| formula | space group | case | functional | remark | result |
|---|---|---|---|---|---|
| InGaZnO4 (11-20) with a Ru (10-10) overlayer | - | - | ML-r2SCAN+rVV10 | this method failed a lab check | work per unit area to separate the interface into two free surfaces 2.0 J m-2 |
| monoclinic vanadium iridium germanide (V2IrGe) | P21/m, No. 11 | vanadium interstitial migration, path: the easiest | ML-r2SCAN on a learned potential's paths | - | Em 0.6 eV |
| AlxGa1−xAs (x = 0.75)/GaAs1−xPx (x = 0.25) heterojunction, coherently strained to (110)-oriented GaAs | - | - | ML-HSE06 + SOC | this method failed a lab check | VBM of Al0.75Ga0.25As relative to GaAs0.75P0.25 -0.4 eV |
| KNbO3/LaGa0.5Sc0.5O3 on SrZrO3(001) | - | - | an ML model of a dielectric-dependent hybrid + SOC | this method failed a lab check | CBM of LaGa0.5Sc0.5O3 relative to KNbO3 3.3 eV |
| Cr (110) on Mg-terminated KMgF3 (001) | - | - | ML-r2SCAN+rVV10 | this method failed a lab check | reversible work per unit area to separate the interface into two free surfaces 0.6 J m-2 |
| monoclinic K3Hf2Ga3Sn4P6S29 | C2, No. 5 | S vacancy | ML-HSE06 hybrid DFT | further charges may be stable | ε(0/-1) − Ev 2.3 eV |
| cubic molybdenum iridium silicide (Mo6IrSi) | Pm-3, No. 200 | (211) face | ML-r2SCAN meta-GGA | - | work function Φ 4.3 eV |
| interface between Pt5Ga3 and 3C-SiC (110) | - | - | ML-r2SCAN meta-GGA | - | interface energy E_int 1.0 J m-2 |